Calculated results with some random noise added

formula	space group	system	functional	remark	result
m-HfO2	-	Ca atom occupying a Hf lattice site adjacent to a F atom occupying an O lattice site (Ca_Hf–F_O)	approximate HSE	the host may rearrange around Ca_Hf–F_O(+1); the host may rearrange around Ca_Hf(0)	binding energy for Fermi level at the host's own trapped hole's level (positive if bound) 0.34 eV
α-Al2O3	R-3c	Ca atom occupying an Al lattice site adjacent to a missing Al atom (Ca_Al–v_Al)	approximate HSE	Ca_Al–v_Al(-4) may not be converged; Ca_Al–v_Al can rearrange into a lower defect; v_Al can rearrange into a lower defect	binding energy for (Ca_Al–v_Al)^4- formed from Ca_Al^- + v_Al^3- (positive if bound) -0.81 eV
β-Ga2O3	C2/m	Mg on Ga's site next to Mg on Ga's site	approximate HSE	-	binding energy for (Mg_Ga–Mg_Ga)^0 formed from Mg_Ga^0 + Mg_Ga^0 (positive if bound) 0.16 eV
3C-SiC	F-43m	N on C's site next to interstitial H	approximate HSE	-	(2+/0) transition level above the valence band 1.35 eV
alpha-GaN	-	C atom occupying a Ga lattice site adjacent to a F atom occupying a N lattice site (C_Ga–F_N)	approximate HSE	-	binding energy for neutral pair from neutral constituents (positive if bound) 2 eV